Machine-learning estimates, not calculations

With ML-predicted HSE06, we obtain for the Mg_Al-N_i complex in wurtzite AlN (P63mc) (remark: shallow levels aren't counted) a -1/-2 thermodynamic level (from VBM) of 3.46 eV.
With ML-estimated HSE06, we obtain for interstitially diffusing Pd [0] in YF3 (Pnma) (orthorhombic) a diffusion barrier of 0.78 eV.